Ca2PtIrSe6 (Pmmm) by ML-hybrid DFT (HSE06) => predicted energy band gap 0.00 eV